Calculated results with some random noise added

wurtzite GaN in P63mc, Fe on Ga's site next to a vacancy of Ga | approximate HSE06 | binding energy (positive if they attract) (Fermi level at the conduction band's bottom): -0.06 eV